Please note that all values here are machine-learned estimates of the indicated method's results, not actual calculations or measurements. Some random noise has been added.

Density functional theory with ML-predicted HSE06 puts the pairing energy (isolated neutral defects minus neutral pair, positive if bound) for substitutional Cu on the Ca site in the first coordination shell of a single S atom replacing F in CaF2 (Fm-3m) at 2.8 eV.
For a pair of adjacent defects in zinc-blende InP comprising Mn at a site normally held by In and the Sc_i defect, we find the ML-predicted HSE06 neutral binding energy (referenced to the two isolated neutral defects, positive if pairing is favoured) to be 1.1 eV.
This section concerns an extra Li atom between lattice sites added to a vacancy with two B on neighbouring lattice sites in germanium, whose interstitial binding energy (relative to the existing neutral cluster and a distant neutral interstitial, positive if bound) in ML-predicted HSE06 is 2.2 eV.
The value we adopt for the ML-predicted r2SCAN segregation energy (best interface site versus semiconductor bulk, negative values favour pile-up) of the O interstitial where In meets Ge(111) (remark: an idealized interface) is -1.22 eV.
The predicted best-site segregation energy for an extra Zn atom between lattice sites located at the Si(111)/CrGe boundary (remark: an idealized interface), using ML-predicted r2SCAN, is -1.45 eV.
Within the ML-predicted HSE06 approximation, the binding energy (energy released when two neutral defects form a neutral pair) for one Co atom in place of a host Mo atom with Se substituting for S as its nearest neighbour in monolayer MoS2 takes the value 0.5 eV.
For a system consisting of Ca substituting for B and substitutional Fe on the B site on neighbouring sites in cubic BN, the ML-predicted HSE06 complex binding energy (sum of the two neutral formation energies minus that of the neutral pair) is 0.4 eV.
Note on CaSi (CrB type) on SiGe(001) with interstitial S at the interface (remark: an idealized interface): segregation energy (energy change on moving the dopant from inside the semiconductor to its most stable interface site) with ML-predicted r2SCAN is about -3.6 eV.
Note that the ML-predicted HSE06 neutral complex binding energy for the 1NN complex of a single B atom replacing W with Cr occupying one W site in bulk 2H-WS2 is 0.7 eV.
The neutral-pair binding energy (positive when the pair is more stable than its separate neutral parts) for a complex of a single Ta interstitial and an extra Cr atom between lattice sites at nearest-neighbour separation in monoclinic HfO2, according to ML-predicted HSE06, is 0.74 eV.
Here the relaxed work of separation (cost per unit area of detaching the film, with the impurity on the more favourable face) for Ag(001) on TaN(10-10) (tungsten carbide structure) with a sheet density of 1.3e15 B atoms per cm² where the two meet (remark: not checked against measurements) is given by ML-predicted r2SCAN as 1.22 J/m².
Evaluating the pair binding energy (neutral charge states, negative if unbound) for the first-neighbour pair formed by Ti on the Zn sublattice and an interstitial Au atom in wurtzite ZnO with ML-predicted HSE06 gives 1.4 eV.
This section concerns a single Co interstitial at the interface of Nb3In on Si(111) (remark: an idealized interface), whose interfacial dopant segregation energy in ML-predicted r2SCAN is -2.5 eV.
Going by ML-predicted r2SCAN, the interfacial segregation energy (energy at the preferred interface site, taking the semiconductor interior as zero) for one Al atom in an interstitial position at the Ge(110) face beneath a layer of La (fcc) (remark: an idealized interface) should be -3.39 eV.
For the Rh(001)/La2O3(0001) (A-type sesquioxide structure) interface with H impurities at 8.4e14 cm⁻² (remark: not checked against measurements), we find the ML-predicted r2SCAN relaxed film-substrate work of separation to be about 0.75 J/m2.
Modelling one Mo atom in an interstitial position next to one Mn atom in place of a host Ga atom in wurtzite GaN with ML-predicted HSE06, one finds that the neutral binding energy (referenced to the two isolated neutral defects, positive if pairing is favoured) is 2.96 eV.
